Estimates for ideal, clean interfaces

* TbTe (100) on BAsO$_4$ (100): surrogate r2SCAN+rVV10 (remark: this method failed a lab check: work of separation) work of separation (WoS) 1.43 J/m²
* Pm-3m ThTe(111) on P-3m1 CaO2H2(0001): surrogate r2SCAN+rVV10 (remark: this method failed a lab check: work of separation) work of separation (WoS) 0.84 J/m²
* ScB$_2$ (11$\bar{2}$0) on ScS (100): surrogate r2SCAN+rVV10 work of separation (WoS) 2.15 J/m²
* Ir$_2$P (110) on TiTc (110): surrogate r2SCAN+rVV10 work of separation (WoS) 4.93 J/m²
* Co$_2$B (101) on ZnSnF$_6$ (01$\bar{1}$2): surrogate r2SCAN+rVV10 (remark: this method failed a lab check: work of separation) work of separation (WoS) 0.75 J/m²
* Fe (100) on rhombohedral Al$_2$O$_3$ (0001): surrogate r2SCAN+rVV10 (remark: this method failed a lab check: work of separation) work of separation (WoS) 1.25 J/m²
* YMg (100) on ThGe (100): surrogate r2SCAN+rVV10 work of separation (WoS) 1.98 J/m²
* YRh$_2$ (100) on Re (0001): surrogate r2SCAN+rVV10 work of separation (WoS) 3.89 J/m²
* KLaO$_2$ (0001) on MgPSe$_3$ (0001): surrogate r2SCAN+rVV10 work of separation (WoS) 0.25 J/m²
* DyH$_2$ (111) on TiO$_2$ (110) (P4$_2$/mnm): surrogate r2SCAN+rVV10 (remark: this method failed a lab check: work of separation) work of separation (WoS) 2.2 J/m²
* P63/mmc Ti2GaN(0001) on P6/mmm TiB2(0001): surrogate r2SCAN+rVV10 work of separation (WoS) 8.38 J/m²
* BaNb$_7$O$_9$ (001) on Cu$_3$Al (021): surrogate r2SCAN+rVV10 work of separation (WoS) 1.39 J/m²
* hexagonal NbN (10$\bar{1}$1) on La$_2$BiO$_2$ (103): surrogate r2SCAN+rVV10 work of separation (WoS) 2.01 J/m²
* Ag(001) on Si-ended RuSi(111) (caesium chloride structure): surrogate r2SCAN+rVV10 (remark: this method has passed no lab check, and failed one on pairs that react) interfacial cleavage energy 2.33 J/m²
* AlInAs$_2$ (100) [zincblende (110)] on MgH$_2$ (101): surrogate r2SCAN+rVV10 work of separation (WoS) 0.96 J/m²
* Ge (111) on Ca$_4$As$_2$O (101): surrogate r2SCAN+rVV10 work of separation (WoS) 1.26 J/m²
* SrRuO$_3$ (010) on NaTmS$_2$ (10$\bar{1}$4): surrogate r2SCAN+rVV10 (remark: this method failed a lab check: work of separation) work of separation (WoS) 2.05 J/m²
* NdCd (110) on Co$_2$MnGe (110): surrogate r2SCAN+rVV10 work of separation (WoS) 3.11 J/m²
* B$_6$P (01$\bar{1}$2) on Sc$_2$O$_2$S (0001): surrogate r2SCAN+rVV10 work of separation (WoS) 1.84 J/m²
* Y$_2$BiO$_2$ (101) on CdCl$_2$ (0001): surrogate r2SCAN+rVV10 (remark: this method failed a lab check: work of separation) work of separation (WoS) 0.48 J/m²
* TiAl (001) on Cu$_3$TaSe$_4$ (100): surrogate r2SCAN+rVV10 (remark: this method failed a lab check: work of separation) work of separation (WoS) 2.66 J/m²
* Ta$_5$Ge$_3$ (110) on Pd$_3$S (110): surrogate r2SCAN+rVV10 work of separation (WoS) 4.32 J/m²
* Mo$_3$Si (110) on Ti$_3$Se$_4$ (10$\bar{1}$0): surrogate r2SCAN+rVV10 work of separation (WoS) 2.47 J/m²
* P6/mmm NdGa2(0001) on R-3m CdCl2(0001): surrogate r2SCAN+rVV10 (remark: this method failed a lab check: work of separation) work of separation (WoS) 1.13 J/m²
* In (101) bonded to Mo$_2$N (101): surrogate r2SCAN+rVV10 (remark: this method has passed no lab check, and failed one on pairs that react) interfacial cleavage energy 2.19 J/m²
* Pnma IrGe(101) on Pnma BiF3(010): surrogate r2SCAN+rVV10 (remark: this method failed a lab check: work of separation) work of separation (WoS) 0.38 J/m²
* ZrTe (10$\bar{1}$0) on CaAg (111): surrogate r2SCAN+rVV10 work of separation (WoS) 1.12 J/m²
* CdP$_2$ (110) on NaNO$_3$ (10$\bar{1}$1): surrogate r2SCAN+rVV10 work of separation (WoS) 0.56 J/m²
* PdSb$_2$ (100) on V$_5$Si$_3$ (100): surrogate r2SCAN+rVV10 work of separation (WoS) 2.84 J/m²
* Nb$_3$Te (111) on Ni (100): surrogate r2SCAN+rVV10 work of separation (WoS) 3.81 J/m²
* Fm-3m ThN(100) on P6/mmm LaGa2(0001): surrogate r2SCAN+rVV10 work of separation (WoS) 2.06 J/m²
* TiW (100) [bcc (100)] on CuAu (101): surrogate r2SCAN+rVV10 work of separation (WoS) 3.46 J/m²